Predictions of a model fitted to DFT for materials that may not exist

When Mg12Zn7Ga7 (R-3m) is calculated with ML-r²SCAN, the room-temperature resistivity is 18.2 μΩ-cm.